Compound; Symmetry; System; Theory; E_vac − EF [eV]
Ca3Pd2PbC2; Pmmn; (213) surface; ML-r²SCAN; 3.20
rhombohedral RuNi₂Ir₂; R3̄m; (0001) surface plane; ML-r²SCAN; 5.22